Machine-learning estimates, not calculations

Crystal & Method & W$_{sep}$ [J m-2] \\
\hline
Ru$_{7}$B$_{3}$ (10$\bar{1}$0)/HgIn (01$\bar{1}$2) interface & ML-predicted r2SCAN+rVV10 & 2.77 \\
WSi$_{2}$ (110)/LaB$_{6}$ (111) interface & ML-predicted r2SCAN+rVV10 & 2.39 \\
LaS (100)/TiAl$_{3}$ (001) interface & ML-predicted r2SCAN+rVV10 & 1.6 \\
Fm-3m LuS(100) on R-3m LiPb(10-11) & ML-predicted r2SCAN+rVV10 & 0.99 \\